Machine-learning estimates, not calculations

* LiTaO3 in R3c, migration of interstitial S, rhombohedral, charge +2: surrogate r2SCAN rate-limiting migration barrier 1.38 eV
* ZnTe, Sn on the Zn site paired with a Zn vacancy [0], zinc-blende: ML-HSE06 hopping barrier for long-range diffusion 1.55 eV
* YOF in R-3m, interstitial P diffusion, rhombohedral, charge +1: estimated r2SCAN migration barrier 1.21 eV
* GeO2 in P3121, N_O–V_O complex with charge +3, α-quartz: ML-estimated HSE06 migration barrier 2.63 eV
* fcc Ir, vacancy-mediated O_Ir (V_Ir partner): ML-estimated r2SCAN hopping barrier for long-range diffusion 1.61 eV
* rhombohedral LaAlO3, diffusing Hf interstitials [+2]: ML-HSE06 migration barrier 2.3 eV
* ZrO2 in P21/c, Zn_int, q = +2, monoclinic: ML-HSE06 migration barrier 2.19 eV
* SiC in P63mc, interstitial strontium diffusion, 4H, charge +2: ML-estimated r2SCAN migration enthalpy 2.13 eV